{"formula": "BeHo3Na3Ge5O17", "sg": "P2_1/c, #14", "xc": "ML-r2SCAN and HSE06", "birefringence Δn": 0.017}
{"formula": "AcZr3B24", "sg": "P4/mmm", "xc": "ML-DFT-r2SCAN", "interband ε2 at 0.75 eV": 19.7}